Properties predicted by machine learning for real and hypothetical materials:

ML-r2SCAN+rVV10 predicts that Pr2O2Te(103) (I4/mmm) on top of GaAs(100) (F-43m), fit 2 (remark: this method failed a lab check) has a separation work of 0.95 J m⁻².